{"formula": "tetragonal CdCaRb2F6", "sg": "P4/mbm, tetragonal", "xc": "ML-r2SCAN+rVV10", "estimated band gap [eV]": 5.30}
{"formula": "amorphous Si20Ge6Se47Te27", "xc": "ML-r2SCAN+rVV10", "remark": "a learned potential made the glass", "energy of formation ΔEf [eV per atom]": -0.21}
{"formula": "rhombohedral GaPtFe3(0001) slab", "sg": "R-3m, rhombohedral", "xc": "ML-DFT-r2SCAN", "surface formation energy [J m⁻²]": 1.65}
{"formula": "monoclinic FeLu3O6", "sg": "C2/m, monoclinic", "case": "lutetium self-interstitial, in the growth that favours it most", "xc": "ML-r2SCAN with HSE06 band edges", "remark": "further charges may be stable", "formation energy (EF = Eg/2) [eV]": 3.57}
{"formula": "monoclinic Ga4Bi2Ba6O15", "sg": "C2, monoclinic", "xc": "ML-r2SCANh", "static relative permittivity": 20.2}
{"formula": "K4VS4", "sg": "P42/nmc", "xc": "ML-r2SCAN+rVV10", "average electron effective mass [m_e]": 6.4}
{"formula": "monoclinic Ni4MnNb", "sg": "C2/m, monoclinic", "case": "neutral missing nickel atom, Ni-rich", "xc": "ML-DFT-r2SCAN", "formation energy [eV]": 1.59}
{"formula": "orthorhombic Cu2CdGeS4 (010) covered by cubic MgAg (110)", "xc": "ML-r2SCAN+rVV10 with HSE06 band edges", "remark": "this method failed a lab check", "ΦBn [eV]": 0.43}
{"formula": "Ga2AlN3", "sg": "Imm2", "case": "Si on N's site", "xc": "ML-r2SCAN with HSE06 band edges", "remark": "further charges may be stable", "(0/−) CTL above the VBM [eV]": 2.37}
{"formula": "monoclinic SnPO4", "sg": "C2/m, monoclinic", "xc": "ML-DFT-HSE06", "estimated band gap [eV]": 4.63}
{"formula": "Ca3Cu2O5", "sg": "Immm", "xc": "ML-DFT-HSE06", "optical permittivity ε_opt": 4.52}
{"formula": "rhombohedral YGdO3", "sg": "R-3, rhombohedral", "xc": "ML-r2SCAN and HSE06", "static relative permittivity": 15.9}